Surrogate-model predictions

With estimated HSE06, we obtain for the vacancy-N pair (V_Zr–N_O) in HfZrO₄ (space group #7) (an ordered alloy) an E_b (N_O⁺² + V_Zr⁻¹ ⇌ (N_O-V_Zr)⁺¹, energy cost of separating the pair) of 4.98 eV.

With ML-estimated HSE06, we obtain for the F-Si pair (Fᵢ–Si_N) in α-GaN (remark: shallow levels aren't counted) a trap level E_t − E_v (+4/+2) of 0.52 eV.

Calculations on the As-Ag pair (As_Si–Ag_Si) in diamond cubic Si (space group #227) with ML-predicted HSE06 (remark: shallow levels aren't counted) yield a trap level E_t − E_v (+1/0) of 0.32 eV.

With ML-estimated HSE06, we obtain for a complex of substitutional vanadium on the C site and substitutional Sb on the Si site in 4H-SiC (remark: shallow levels aren't counted) a trap level E_t − E_v (+1/0) of 2.06 eV.

With ML-HSE06, we obtain for the C-C pair (Cᵢ–C_La) in A-type La₂O₃ an E_b (neutral defects, energy cost of separating the pair) of 3.94 eV.

With ML-HSE06, we obtain for interstitial Fe (Feᵢ) diffusion in SnO (space group #129) (tetragonal, triply positive) a migration barrier of 0.74 eV.

Calculations on the Ni-Sc pair (Niᵢ–Sc_Hf) in baddeleyite-type HfO₂ with estimated HSE06 (remark: shallow levels aren't counted) yield a trap level E_t − E_v (+1/0) of 2.53 eV.

Calculations on the vacancy-Li pair (V_O–Li_Al) in rhombohedral LaAlO₃ with ML-HSE06 yield an E_b (Li_Al⁻² + V_O⁰ ⇌ (Li_Al-V_O)⁻², energy cost of separating the pair) of 0.2 eV.